Surrogate-model predictions

ML-predicted HSE06 gives Mn substituting for Hf complexed with Y substituting for Hf in ferroelectric orthorhombic HfO$_2$ (remark: shallow levels aren't counted) a charge-state transition level (−3/−4) under the CBM of 1.01 eV.